Estimates for ideal, clean interfaces

{"formula": "Zr3Te (110)/Nb6C5 (110) stack", "xc": "surrogate r2SCAN+rVV10", "work of separation [J m⁻²]": 4.87}
{"formula": "Pm-3m HoHg(110) on Pmmn Ag3Sn(100)", "xc": "surrogate r2SCAN+rVV10", "work of separation [J m⁻²]": 1.92}
{"formula": "CuS2 (100)/WN (0001) stack", "xc": "surrogate r2SCAN+rVV10", "work of separation [J m⁻²]": 3.69}
{"formula": "InSbS3 (001)/Na2S (111) stack", "xc": "surrogate r2SCAN+rVV10", "work of separation [J m⁻²]": 0.35}
{"formula": "Ag2SO4 (011)/YPtSb (110) stack", "xc": "surrogate r2SCAN+rVV10", "work of separation [J m⁻²]": 1.64}
{"formula": "P-62m TaN(11-20) on Pnma MgB4(101)", "xc": "surrogate r2SCAN+rVV10", "remark": "this method failed a lab check: work of separation", "work of separation [J m⁻²]": 2.29}
{"formula": "Ni2In3 (10-10)/NbC (100) stack", "xc": "surrogate r2SCAN+rVV10", "work of separation [J m⁻²]": 2.12}
{"formula": "HfSi2 (010)/B (01-12) stack", "xc": "surrogate r2SCAN+rVV10", "remark": "this method failed a lab check: work of separation", "work of separation [J m⁻²]": 4.61}
{"formula": "Fm-3m Cu(111) on P4/mmm FeNi(001)", "xc": "surrogate r2SCAN+rVV10", "work of separation [J m⁻²]": 3.39}
{"formula": "LuS (100)/Nb3Au (110) stack", "xc": "surrogate r2SCAN+rVV10", "work of separation [J m⁻²]": 2.46}
{"formula": "Pd (110)/TlInSe2 (100) stack", "xc": "surrogate r2SCAN+rVV10", "remark": "this method failed a lab check: work of separation", "work of separation [J m⁻²]": 1.88}
{"formula": "NdS2 (100)/La2O2Se (01-11) stack", "xc": "surrogate r2SCAN+rVV10", "work of separation [J m⁻²]": 1.12}
{"formula": "LiPb (11-20)/LaMg (100) stack", "xc": "surrogate r2SCAN+rVV10", "work of separation [J m⁻²]": 1.5}
{"formula": "Rh (110)/Rb2S (111) stack", "xc": "surrogate r2SCAN+rVV10", "remark": "this method failed a lab check: work of separation", "work of separation [J m⁻²]": 0.87}
{"formula": "R32 Ni3S2(10-11) on I4/mmm SrGa4(112)", "xc": "surrogate r2SCAN+rVV10", "work of separation [J m⁻²]": 1.37}
{"formula": "ZrGeTe4 (010)/ZnO (10-10) stack", "xc": "surrogate r2SCAN+rVV10", "work of separation [J m⁻²]": 0.31}
{"formula": "Im-3m V(110) on Pnnm Pd2B(101)", "xc": "surrogate r2SCAN+rVV10", "work of separation [J m⁻²]": 4.57}
{"formula": "SrAg5 (10-10)/TiRu (110) stack", "xc": "surrogate r2SCAN+rVV10", "work of separation [J m⁻²]": 2.51}
{"formula": "ErAuSn (110)/SnO2 (110) stack", "xc": "surrogate r2SCAN+rVV10", "work of separation [J m⁻²]": 2.24}
{"formula": "Ti5Si3 (10-11)/YbIn (110) stack", "xc": "surrogate r2SCAN+rVV10", "work of separation [J m⁻²]": 2.34}
{"formula": "P4/mbm Nb3Si2(110) on P63/mmc ZrNi3(10-10)", "xc": "surrogate r2SCAN+rVV10", "work of separation [J m⁻²]": 4.74}
{"formula": "Hf (0001)/YSi (001) stack", "xc": "surrogate r2SCAN+rVV10", "work of separation [J m⁻²]": 2.78}
{"formula": "SiC (110) [F-43m]/CuRhO2 (10-14) stack", "xc": "surrogate r2SCAN+rVV10", "work of separation [J m⁻²]": 3.8}
{"formula": "ScPt3 (111)/MoSi2 (101) stack", "xc": "surrogate r2SCAN+rVV10", "work of separation [J m⁻²]": 3.89}